Surrogate-model predictions

estimated DFT-HSE06 run on rhombohedral LaAlO3 in R-3c, W on Al's site next to interstitial Li (remark: shallow levels aren't counted) finished: transition level above valence band (+4/+3) = 2.77 eV
ML-DFT-HSE06 run on beta-Ga₂O₃ in C2/m, Sr_Ga-Mo_Ga pair (remark: shallow levels aren't counted) finished: transition level above valence band (0/-1) = 3.59 eV